# Properties predicted by machine learning

## Sr26PbO27 (space group Fm-3m), temperature: 300
ML-r²SCAN+rVV10 results
direction-averaged phonon thermal conductivity of the isotopically pure crystal at 300 K from the Boltzmann transport equation with r2SCAN: 4 W m-1 K-1